Estimates for ideal, clean interfaces

compound, method, remark, ideal work of separation [J m-2]
film of orthorhombic V₆Si₅(010) on cubic HfC(100), ML-predicted r2SCAN+rVV10, -, 2.95
film of hexagonal Ru(101̄1) on hexagonal Nb₃S₄(101̄0), ML-predicted r2SCAN+rVV10, -, 2.6
film of cubic ScPt(110) on hexagonal Nb₂GaC(101̄0), ML-predicted r2SCAN+rVV10, -, 2.58
P63mc GaN(11-20) on Pnnm FeAs2(010), ML-predicted r2SCAN+rVV10, -, 1.39
film of tetragonal KAgO(101) on hexagonal AlN(112̄0), ML-predicted r2SCAN+rVV10, -, 1.05
film of cubic PrH₂(111) on cubic CaS(100), ML-predicted r2SCAN+rVV10, this method failed a lab check: work of separation, 0.49
P-6m2 NbN(10-10) on P4/mmm FeNi(001), ML-predicted r2SCAN+rVV10, -, 3.7
film of orthorhombic CoGe₂(201) on cubic ZnSe(110), ML-predicted r2SCAN+rVV10, this method failed a lab check: work of separation, 0.69